# Surrogate-model predictions for real and hypothetical materials

When Y5NpAl2 in #140 is calculated with ML-r2SCAN, the lowest plasma frequency is 1.4 eV.
We ran ML-r2SCAN on HfZrB4 in Immm and found that its mean interband ε2 from 800 to 2500 nm is 27.
We ran ML-HSE06 + spin-orbit coupling on InAs/CdS, (001) orientation, at the in-plane lattice constant of AlAs0.375Sb0.625 and found that its estimated first layer's gap is 0.33 eV.
When Ba2CO3 in #12 is calculated with ML-r2SCAN+rVV10, the formation energy with spin-orbit coupling is -2.4 eV/atom.
When BaVCrO6 in P-31c is calculated with ML-r2SCAN and HSE06, the refractive index is 2.3.
When (PH4)Cl·3HF in #1 is calculated with ML-r2SCAN shifted to the HSE06 gap, the onset of direct absorption at 1 per μm is 7.4 eV.
We ran ML-r2SCAN on Si10Ni6MoIr15 in #10 and found that its elastic constant (C11) is 436 GPa.
We ran ML-r2SCAN on YbNi2H3 in Cmce and found that its sunlight absorbed by an opaque piece is 52 %.
We ran ML-r2SCAN shifted to the HSE06 gap on Ag2PbF4 in #55 and found that its refractive index at 589 nm is 1.9.
We ran ML-r2SCAN on LaNd2OF2 in #225 and found that its mean sound speed is 2.8 km/s.
When Cs2HgPdCl6 in I4/mmm is calculated with ML-r2SCAN+rVV10, the density is 4.6 g/cm³.
When InRu3 in #139 is calculated with ML-r2SCAN, the resistivity times mean free path is 11 ×10⁻¹⁶ Ω m².